Estimated by a model fitted to DFT

I41md NbAs(001) on P-31c Ti3O(10-10) / ML-estimated r2SCAN+rVV10 / work of separation W_sep: 5.1 J/m2
P3121 IrGe4(0001) with a P6422 tantalum disilicide (0001) overlayer / ML-estimated r2SCAN+rVV10 / work of separation W_sep: 3 J/m2
Pm-3m TbMg(111) on C2/m Nb6C5(021) / ML-estimated r2SCAN+rVV10 / work of separation W_sep: 3.1 J/m2
Fm-3m nickel(100) with a Pbcn dimolybdenum carbide (101) overlayer / ML-estimated r2SCAN+rVV10 / work of separation W_sep: 4.3 J/m2
Fm-3m NaI(110) on I-42d AgAlSe2(101) / ML-estimated r2SCAN+rVV10 / work of separation W_sep: 0.5 J/m2
Pnma strontium carbonate (001) with a Pnma diniobium carbide (201) overlayer / ML-estimated r2SCAN+rVV10 (remark: this method failed a lab check: work of separation) / work of separation W_sep: 1.5 J/m2
I4/mmm SrGa4(112) on P63/mmc La(0001) / ML-estimated r2SCAN+rVV10 / work of separation W_sep: 1.9 J/m2
P2/c scandium tantalate (11-1) with a P63mc zinc oxide (11-20) overlayer / ML-estimated r2SCAN+rVV10 / work of separation W_sep: 1.3 J/m2